Estimated by a model fitted to DFT

formula; symmetry; system; theory; result
ZnO; -; Nb–Si complex (Nb_Zn–Si_Zn); estimated HSE06; binding energy of the complex (positive means attraction) for (Nb_Zn–Si_Zn)⁴⁺ from Nb_Zn²⁺ + Si_Zn²⁺ -1.62 eV
4H-SiC; P63mc; In on Si's site next to P on C's site; estimated HSE06; binding energy of the complex (positive means attraction) for Fermi level at the conduction band minimum 0.38 eV
c-In₂O₃; -; C–Si complex (C_In–Si_O); ML-predicted HSE06; binding energy of the complex (positive means attraction) for (C_In–Si_O)⁰ from C_In⁺ + Si_O⁻ 2.8 eV
hexagonal La₂O₃; -; C–vacancy complex (C_O–V_La); ML-HSE06; binding energy of the complex (positive means attraction) for (C_O–V_La)³⁻ from C_O⁰ + V_La³⁻ 0.62 eV